Machine-learning estimates, not calculations

Task: estimate the ML-HSE06 result for Ga replacing a C atom next to a Te_Si substitution in 4H-SiC.
Answer: pair binding energy for a Fermi level at mid-gap 1.63 eV

Task: estimate the estimated HSE06 result for the Li_La-Cl_i complex in hexagonal La2O3.
Answer: stabilization energy of the pair in Li_La(-2) + Cl_i(+1) → Li_La–Cl_i(-1) 1.21 eV

Task: estimate the ML-estimated HSE06 result for S on the O site paired with vanadium in an interstitial position in monoclinic hafnium(IV) oxide.
Answer: binding energy (positive if they attract) (S_O(0) + vanadium_i(-2) → S_O–vanadium_i(-2)) 0.7 eV

Q: What does ML-HSE06 give for F on O's site next to S on O's site in α-Al2O3?
A: The binding energy (positive if they attract) (F_O(+1) + S_O(0) → F_O–S_O(+1)) is 0.27 eV.

Task: estimate the ML-predicted HSE06 result for Si on Al's site next to Y on La's site in rhombohedral LaAlO3.
Answer: neutral complex dissociation energy 0.02 eV

Task: estimate the ML-HSE06 result for Re occupying one Zn site directly beside a single Na interstitial in zinc-blende ZnS.
Answer: pair binding energy (Re_Zn(0) + Na_i(+1) → Re_Zn–Na_i(+1)) 0.2 eV

Task: estimate the estimated HSE06 result for a complex of Br on the O site and a Be interstitial in bixbyite In2O3.
Answer: Fermi-level-dependent binding energy at the conduction band's bottom -0.51 eV

Task: estimate the estimated HSE06 result for the Na interstitial and the N vacancy side by side in h-BN (P63/mmc).
Answer: binding energy with pair and constituents neutral 3.8 eV

Task: estimate the surrogate HSE06 result for boron at a gallium site paired with a beryllium atom occupying a gallium site in β-Ga2O3.
Answer: complex binding energy for total charge -1 0.01 eV

Task: estimate the estimated HSE06 result for substitutional Be on the Al site in the first coordination shell of the Sb_Al substitutional defect in 2H-AlN.
Answer: neutral-state association energy 3.34 eV

Q: What does ML-HSE06 give for the La_Ga-Mg_Ga pair in wurtzite GaN (P63mc)?
A: The binding energy (attraction positive) for La_Ga(+1) + Mg_Ga(-1) → La_Ga–Mg_Ga(0) is 0.65 eV.

Q: What does surrogate HSE06 give for Zr replacing a Si atom beside substitutional K on the Si sublattice in β-Si3N4 (P63/m)?
A: The binding energy for E_F pinned at the valence band's top is 0.68 eV.

Task: estimate the estimated HSE06 result for B on Si's site next to Sb on Si's site in α-quartz SiO2.
Answer: binding energy (positive if they attract) (B_Si(-1) + Sb_Si(-1) → B_Si–Sb_Si(-2)) -0.25 eV

Task: estimate the ML-predicted HSE06 result for the S_Ge-S_Ge pair in zinc-blende SiGe (F-43m) (an ordered alloy).
Answer: binding energy (positive if they attract) (between neutral defects) 1.03 eV

Task: estimate the ML-predicted HSE06 result for La replacing a Zr atom paired with Li at a Hf site in HfZrO4 (Pc) (an ordered alloy).
Answer: binding energy of the pair in charge state +1 1.43 eV

Task: estimate the ML-predicted HSE06 result for the nearest-neighbour configuration of the Ag_Ca substitutional defect and the Co_i defect in fluorite CaF2.
Answer: binding energy (positive if they attract) (Ag_Ca(-2) + Co_i(-1) → Ag_Ca–Co_i(-3)) 0.35 eV

Task: estimate the ML-estimated HSE06 result for a complex of Ga substituting for O and In at a Si site in sinoite (Si2N2O).
Answer: fixed-charge binding energy for Ga_O(+2) + In_Si(0) → Ga_O–In_Si(+2) 3.56 eV

Q: What does ML-predicted HSE06 give for F on As's site next to interstitial C in zinc-blende GaAs?
A: The pair binding energy for a Fermi level at the valence band's top is 1.13 eV.

Task: estimate the surrogate HSE06 result for a Si atom occupying a Cd site next to a vacancy on the Te site in zinc-blende CdTe.
Answer: reaction energy gain for Si_Cd(+2) + v_Te(0) → Si_Cd–v_Te(+2) 0.19 eV

Q: What does ML-predicted HSE06 give for P on the C site next to a Cr atom at an interstitial site in diamond?
A: The fixed-charge binding energy (q = 0) is 2.49 eV.

Task: estimate the surrogate HSE06 result for Cl on As's site next to interstitial C in zinc-blende AlAs.
Answer: fixed-charge binding energy for Cl_As(+1) + C_i(-1) → Cl_As–C_i(0) 2.58 eV

Q: What does surrogate HSE06 give for Li on Zn's site next to Sc on Zn's site in wurtzite ZnO (P63mc)?
A: The binding energy with the Fermi level at the conduction band's bottom is 0.59 eV.

Q: What does surrogate HSE06 give for interstitial Ni with an extra Na atom between lattice sites as its nearest neighbour in Si-I?
A: The binding energy of the complex formed via Na_i(+1) + Ni_i(0) → Na_i–Ni_i(+1) is 0.06 eV.

Q: What does ML-predicted HSE06 give for the P_Hf-Co_i pair in HfSiO4 (I41/amd)?
A: The complex binding energy with E_F at the valence band's top is -0.15 eV.

Task: estimate the ML-predicted HSE06 result for the Si_In-N_i pair in CuAu-I ordered InGaAs2 (an ordered alloy).
Answer: binding energy (positive if they attract) (between neutral defects) 1.17 eV

Q: What does ML-predicted HSE06 give for the Mo_Ge-P_Ge pair in rutile GeO2 (P42/mnm)?
A: The binding energy of the +3 complex is -0.4 eV.

Q: What does surrogate HSE06 give for Ag on Sn's site next to Hf on Sn's site in cassiterite (SnO2)?
A: The charge-conserving binding energy for Ag_Sn(-1) + Hf_Sn(0) → Ag_Sn–Hf_Sn(-1) is 0.45 eV.

Task: estimate the ML-HSE06 result for a complex of Se substituting for O and an extra, interstitial Cl atom in rutile TiO2.
Answer: binding energy of the pair in charge state +1 0.22 eV

Q: What does ML-HSE06 give for N at an interstitial site paired with the F interstitial at nearest-neighbour distance in bromellite (BeO)?
A: The binding energy (Fermi level at the valence band's top) is 0.52 eV.

Task: estimate the ML-estimated HSE06 result for the nearest-neighbour configuration of P at a site normally held by Se and K occupying one W site in bulk 2H-WSe2.
Answer: charge-conserving binding energy for K_W(+1) + P_Se(-1) → K_W–P_Se(0) 1.05 eV

Q: What does ML-HSE06 give for a W vacancy beside Se in place of one S atom in bulk 2H-WS2?
A: The association energy for Se_S(0) + v_W(-3) → Se_S–v_W(-3) is 0.16 eV.

Task: estimate the ML-estimated HSE06 result for Sr on Zr's site next to Ta on Zr's site in monoclinic ZrO2.
Answer: charge-conserving binding energy for Sr_Zr(0) + Ta_Zr(+1) + h⁺ → Sr_Zr–Ta_Zr(+2) 0.38 eV